Learned estimates of DFT results for real and hypothetical materials

| Compound | Space group | System | Method | Remark | Result |
|---|---|---|---|---|---|
| Zn$_{3}$Pd$_{9}$La$_{2}$(001) slab | #139 | - | ML-RPBE | - | adsorption energy of O by RPBE 0.1 eV |
| Y$_{55}$Ga$_{13}$Mo$_{4}$N$_{28}$ glass (at.%, density 2.618 g/cm³) | - | - | ML-r2SCAN+rVV10 | a learned potential made the glass | formation energy -1.0 eV/atom |
| YLaI$_{2}$F$_{4}$(100) slab | #38 | - | ML-r2SCAN meta-GGA | - | surface energy 0.1 J/m2 |
| V2RuGa | Immm | - | ML-r2SCAN meta-GGA | - | formation energy -0.4 eV/atom |
| RuTe$_{7}$Rh$_{32}$(100) slab | #1 | - | ML-r2SCAN+rVV10 | - | surface energy 1.7 J/m2 |
| largely disordered AuRu on amorphous ZrO2 | - | - | ML-r2SCAN meta-GGA | a learned potential made the glass | unrelaxed work of separation 1.2 J/m² |
| Al$_{0.625}$Ga$_{0.375}$As$_{0.5}$Sb$_{0.5}$–Al$_{0.875}$Ga$_{0.125}$As$_{0.9375}$Sb$_{0.0625}$ heterointerface, strained to GaP (001) | - | - | ML-HSE06 + SOC | this method failed a lab check | hole barrier from the first layer into the second 0.8 eV |
| CaWO$_{4}$(001)/Sb$_{2}$Se$_{3}$(101) junction | - | - | ML-r2SCAN+rVV10 | this method failed a lab check | work of separation 0.3 J/m² |
| MgSnAs2 | I-42d | Mg and Sn on each other's sites, charge: 0 | ML-r2SCAN meta-GGA | - | energy to exchange two nearby atoms 1.0 eV |
| SnAl$_{2}$Ru$_{3}$ | #123 | - | ML-r2SCAN, from the Fermi surface | - | mean plasma frequency 6.4 eV |
| SrMoO$_{4}$(112)/MgSc$_{2}$S$_{4}$(100) junction | - | - | ML-r2SCAN+rVV10 | this method failed a lab check | work of separation 1.1 J/m² |
| Os3Ba on amorphous HfSiO4 | - | - | ML-r2SCAN meta-GGA | a learned potential made the glass; this method failed a lab check | effective work function 3.7 eV |
| NaTaO$_{3}$–Pb$_{0.5}$Sr$_{0.5}$TiO$_{3}$ heterointerface, strained to PbSnO$_{3}$ (001) | - | - | an ML model of a dielectric-dependent hybrid + SOC | this method failed a lab check | electron barrier from the first layer into the second -0.4 eV |
| BrRhS$_{2}$(01-15) slab | #166 | from the bulk band edges | ML-r2SCAN meta-GGA | - | ionization energy 6.0 eV |
| Rh(111)/Li$_{2}$SiO$_{3}$(100) stack | - | - | ML-r2SCAN+rVV10 | this method failed a lab check | work of separation 0.6 J/m² |
| monolayer GeS on As(01-12) | - | - | ML-r2SCAN+rVV10 | - | unrelaxed work of separation 0.4 J/m² |
| YZr$_{4}$Te$_{4}$ | #87 | - | ML-r2SCAN meta-GGA | - | formation energy -1.0 eV/atom |
| SiO$_{2}$–La$_{2}$O$_{3}$ glass (71 mol% SiO$_{2}$, 29 mol% La$_{2}$O$_{3}$) | - | - | ML-r2SCAN+rVV10 | a learned potential made the glass | density 4.4 g/cm³ |
| MnPBr | #2 | - | ML-r2SCAN meta-GGA | without LO-TO splitting | highest zone-center phonon frequency 408 cm-1 |
| Ta$_{3}$LaO$_{9}$ | #62 | As$_\text{Ta}$ center | ML-DD-RSH-CAM | further charges may be stable | transition level above valence band (+1/0) 1.3 eV |
| Ga$_{2}$Se$_{3}$(010)/BaAu$_{2}$P$_{4}$(001) junction | - | - | ML-r2SCAN+rVV10 | this method failed a lab check | work of separation 0.8 J/m² |
| Ti2SiC | P63/mmc | (10-10) surface | an ML model of the study of adsorption in HSE06 (starting from r2SCAN+rVV10's structures) | - | adsorption energy of O by HSE06 -1.4 eV |
| AlPtCoTi | #119 | - | ML-r2SCAN meta-GGA | - | shear modulus 90 GPa |
| Mn$_{2}$As$_{2}$Pd$_{13}$Pt$_{13}$(110) slab | #12 | - | an ML model of the study of adsorption in HSE06 (starting from r2SCAN+rVV10's structures) | - | adsorption energy of CO by HSE06 -1.9 eV |